# Learned estimates of DFT results for known or invented materials

When ZrPd₆In in P4/mmm is calculated with ML-r2SCAN, the modulus of rigidity is 69 GPa.

We ran ML-r2SCAN on YMgAl₂Cu₂Sn₂Au₂ in Cmcm and found that its modulus of rigidity is 44 GPa.